Machine-learning estimates, not calculations

We ran estimated HSE06 on a nearest-neighbor pair of substitutional yttrium on the scandium sublattice and a sulfur atom occupying an oxygen site in bixbyite Sc2O3 (remark: shallow levels aren't counted) and found that its +2/0 thermodynamic level below the CBM is 3.71 eV.

When a nearest-neighbor pair of Mo substituting for In and Br in place of one O atom in bixbyite In2O3 is calculated with estimated HSE06 (remark: shallow levels aren't counted), the CBM-referenced depth of ε(+4/+3) is 1.36 eV.